CaFe2O4-type Gd2BaO4 was studied in ML-r2SCAN, quasi-harmonic to first order, where its r²SCAN orientation-averaged coefficient of linear thermal expansion at 300 K equals 10 10⁻⁶/K. Within ML-DFT (r2SCAN), Co9Zr3Si4 [P21/c] is found to have a mean linear CTE at 300 K of 9 10⁻⁶/K. Within ML-r2SCAN, quasi-harmonic to first order, Pr7AlCdSn7O27 [P-1] is found to have a r²SCAN orientation-averaged coefficient of linear thermal expansion at 300 K of 7 10⁻⁶/K. Ta4Cr8B2Rh2C [R-3m] was studied in ML-r2SCAN, quasi-harmonic to first order, where its r²SCAN orientation-averaged coefficient of linear thermal expansion at 300 K equals 6 10⁻⁶/K. Within ML-r2SCAN, quasi-harmonic to first order, NaCs2PF6 [Fm-3m] is found to have a r²SCAN orientation-averaged coefficient of linear thermal expansion at 300 K of 31 10⁻⁶/K. Co6ErDyP2Se2 [P3m1] was studied in ML-r2SCAN, quasi-harmonic to first order, where its r²SCAN orientation-averaged coefficient of linear thermal expansion at 300 K equals 11 10⁻⁶/K. Pb3Al2Sc2 [C2/m] was studied in ML-r2SCAN, quasi-harmonic to first order, where its r²SCAN orientation-averaged coefficient of linear thermal expansion at 300 K equals 16 10⁻⁶/K. Within ML-DFT (r2SCAN), Ac3Hf4Ta8Sn9 [R3m] is found to have a mean linear CTE at 300 K of 8 10⁻⁶/K.